Y$_{12}$RuGe$_{8}$Si$_{3}$ (Amm2, orthorhombic) by ML-HSE06 → estimated energy band gap 0.0 eV
MgCd$_{4}$O$_{5}$ (P-6m2, hexagonal) by ML-HSE06 → estimated energy band gap 1.1 eV
Sr$_{6}$ZnSn$_{3}$S$_{13}$ (P2$_{1}$/m, monoclinic) by ML-DD-r²SCANH with spin-orbit coupling → estimated energy band gap 3.6 eV
CeAl$_{15}$Te$_{8}$O$_{48}$ (C2, monoclinic) by ML-HSE06 → estimated energy band gap 2.9 eV
C$_{11}$H$_{16}$ClN$_{3}$O$_{6}$S$_{2}$ (P-1, triclinic) by ML-HSE06 → estimated energy band gap 4.3 eV
Li$_{4}$V$_{7}$O$_{12}$ (P-1, triclinic) by ML-HSE06 → estimated energy band gap 1.5 eV
Li$_{2}$CdGaBi$_{2}$ (P-4m2, tetragonal) by ML-HSE06 → estimated energy band gap 0.0 eV
FeIr$_{3}$O$_{7}$ (P-1, triclinic) by ML-DD-RSH-CAM with spin-orbit coupling → estimated energy band gap 0.9 eV
BaSnS2 (C2/c) by ML-HSE06 → estimated energy band gap 2.0 eV
Na3TlCl6 (P21) by ML-HSE06 → estimated energy band gap 3.5 eV
Be$_{2}$AlAsN$_{4}$ (I-4, tetragonal) by ML-HSE06 → estimated energy band gap 4.6 eV
BaZnNbO$_{6}$ (P312, trigonal) by ML-HSE06 → estimated energy band gap 0.3 eV